{"formula": "RbSbH2Cl8", "sg": "P-1", "case": "neutral Rb vacancy, Rb-rich", "xc": "ML-r2SCAN+rVV10", "defect formation energy [eV]": 6.20}
{"formula": "La2S3O12", "sg": "C2/c", "case": "(110) surface", "xc": "ML-r2SCAN", "ionization potential [eV]": 7.71}
{"formula": "Cr₂Nb₂O₁₁", "sg": "R3̄m, no. 166", "xc": "ML-r2SCAN+U", "mean electron mass [electron masses]": 1.23}
{"formula": "Mo(110)/CaCO₃(101̄4) (calcite type) stack", "xc": "ML-r2SCAN+rVV10 with HSE06 band edges", "electron barrier [eV]": 3.02}
{"formula": "tetragonal BaMoO₄(001) on a cubic LaSe(100) substrate", "xc": "ML-r2SCAN+rVV10", "remark": "this method failed a lab check", "work of separation [J/m²]": 1.11}
{"formula": "Ca₃PCl₃", "sg": "Pm3̄m, no. 221", "case": "nickel at the calcium position, growth conditions giving the lowest defect formation energy", "xc": "ML-r2SCAN+rVV10 with HSE06 band edges", "remark": "further charges may be stable", "formation energy with Fermi level in mid gap [eV]": 1.91}
{"formula": "CaBi₂Se₄", "sg": "P2/m, no. 10", "xc": "ML-r2SCAN+rVV10", "hole mass [m_e]": 0.61}
{"formula": "amorphous MgLaSiOxNy (Mg:La:Si = 41:41:18, O:N = 61:39)", "xc": "ML-r2SCAN", "remark": "a learned potential made the glass", "formation energy [eV/atom]": -2.34}
{"formula": "InRh₃Te₂S₃", "sg": "P2₁2₁2₁, no. 19", "case": "nitrogen at the sulfur position, growth conditions giving the lowest defect formation energy", "xc": "ML-r2SCAN+rVV10 with HSE06 band edges", "remark": "further charges may be stable", "formation energy with Fermi level in mid gap [eV]": 3.28}
{"formula": "MnSn₃", "sg": "I4₁/acd, no. 142", "case": "Mn and Sn on each other's sites, charge: 0", "xc": "ML-r2SCAN", "energy to exchange two nearby atoms [eV]": 1.33}
{"formula": "ordered Sc₀.₅Ga₀.₅N", "sg": "Pnma, no. 62", "case": "native nitrogen interstitial", "xc": "ML-r2SCAN with HSE06 band edges", "remark": "further charges may be stable", "transition level above valence band (+1/0) [eV]": 1.08}
{"formula": "AlC₃N₅", "sg": "Pmmn, no. 59", "xc": "ML-HSE06", "estimated band gap [eV]": 3.13}
{"formula": "C₈H₁₁NO₇", "sg": "P1̄, no. 2", "case": "fluorine at the oxygen position", "xc": "ML-HSE06", "remark": "further charges may be stable", "transition level above valence band (+1/0) [eV]": 2.56}
{"formula": "Cs₂Li₂ZnSn₂Te₈ (001) surface", "sg": "Cm, no. 8", "xc": "an ML model of the study of adsorption in HSE06+D4 (starting from r2SCAN's structures)", "adsorption energy of H by HSE06+D4 [eV]": 0.20}
{"formula": "Pr₁₆Al₁₅CrO₄₈ (001) surface", "sg": "P1̄, no. 2", "xc": "ML-r2SCAN", "surface energy [J/m²]": 1.65}
{"formula": "largely disordered RuSc gate on a-Al₂O₃", "xc": "ML-r2SCAN", "remark": "a learned potential made the glass", "unrelaxed work of separation [J/m²]": 4.37}
{"formula": "VFe₇", "sg": "P6̄m2, no. 187", "xc": "ML-r2SCAN", "bulk modulus [GPa]": 159}
{"formula": "amorphous Si65Al21Zr14 oxynitride with 29% N", "xc": "ML-r2SCAN+rVV10", "remark": "a learned potential made the glass", "density [g/cm³]": 3.12}
{"formula": "NaCuC₂", "sg": "P1, no. 1", "xc": "ML-r2SCAN", "estimated band gap [eV]": 0.87}
{"formula": "In8S", "sg": "I4/mmm", "case": "(110) surface", "xc": "ML-r2SCAN", "surface energy [J/m²]": 0.28}
{"formula": "interface of Al₀.₀₆₂₅Ga₀.₉₃₇₅As₀.₅₆₂₅Sb₀.₄₃₇₅ with In₀.₄₃₇₅Al₀.₁₈₇₅Ga₀.₃₇₅As grown on InP(110)", "xc": "ML-HSE06 + SOC", "remark": "this method failed a lab check", "hole barrier from the first layer into the second [eV]": 0.43}
{"formula": "CdAl₃Sb₅", "sg": "P4̄, no. 81", "case": "absolute temperature 300 K", "xc": "ML-r2SCAN+rVV10", "isotopically pure lattice thermal conductivity [W/(m K)]": 6.3}
{"formula": "Si3Ge27C7", "sg": "I41md", "xc": "ML-r2SCAN", "mean lattice thermal conductivity with one isotope of each element at 300 K by the Boltzmann equation in r2SCAN [W/(m K)]": 25.1}
{"formula": "KYAg8Au2", "sg": "Pmmm", "xc": "ML-r2SCAN", "resistivity at 300 K [μΩ cm]": 11.8}